Compound & Space group & System & Theory & Remark & Result \\
\hline
BaPd2BiO & Amm2 & (011) surface & ML-r²SCAN+rVV10 & - & vacuum work function 3.06 eV \\
monoclinic AlSc11Bi12O48 & C2, no. 5 & V_Sc migration, ion charge: 1, path: the easiest & ML-HSE06 on a learned potential's paths & - & migration barrier 2.54 eV \\
Al0.85Zr0.09Ta0.06Ox glass & - & - & an ML model of a learned potential & - & dens. 3.65 g/cm³ \\
Ga (010) coating on Nb2O5 (100) (B-type pentoxide type) & - & - & ML-r²SCAN+rVV10 & this method failed a lab check & interfacial cleavage energy 0.80 J/m2 \\